Approximate values from a learned model for known or invented materials (not calculations)

Formula & Symmetry & Method & Result \\
\hline
Ba10TaIn3P10 & P4/m & ML-r2SCAN+rVV10 & mean linear thermal expansion at 300 K 12.5 ppm/K \\
Cr1 La1 N2 & P4/mmm, no. 123 & ML-r2SCAN, quasi-harmonic to first order & mean linear thermal expansion at 300 K by r2SCAN 9.1 10⁻⁶/K \\
In1 Na1 O2 & R-3m, no. 166 & ML-r2SCAN, quasi-harmonic to first order & mean linear thermal expansion at 300 K by r2SCAN 14.5 10⁻⁶/K \\
In1 O6 Y3 & Cmc2_1, no. 36 & ML-DFT (r2SCAN) & mean linear thermal expansion at 300 K 8.6 ppm/K \\
C27 Ta26 Y1 & P-3m1, no. 164 & ML-r2SCAN, quasi-harmonic to first order & mean linear thermal expansion at 300 K by r2SCAN 6.2 10⁻⁶/K \\
Ag1 Sb1 Sn1 Y1 & P4/nmm, no. 129 & ML-r2SCAN, quasi-harmonic to first order & mean linear thermal expansion at 300 K by r2SCAN 16.6 10⁻⁶/K \\
Na1 Se8 Ti3 Zr2 & P4/nmm, no. 129 & ML-r2SCAN+rVV10, quasi-harmonic to first order & mean linear thermal expansion at 300 K by r2SCAN 13.6 10⁻⁶/K \\
C5H6O7U & P21 & ML-r2SCAN, quasi-harmonic to first order & mean linear thermal expansion at 300 K by r2SCAN 17.7 10⁻⁶/K \\